Output of a DFT surrogate.

ML-HSE06 run on CuO4Pd3 (Pnnm, No. 58) finished: n = 2.78
ML-r2SCAN run on CuNiSi2Sr2 (P-6m2, No. 187) finished: energy width ΔE of the hyperbolic window = 0.504 eV
ML-r2SCAN run on Ag5Mn2Ru2Zr (P4/mmm, No. 123) finished: net magnetic moment μ = 0.000 μ_B/atom
ML-r2SCAN run on Ir3MnW (Cm, No. 8) finished: N(E_F) = 0.61 per eV per atom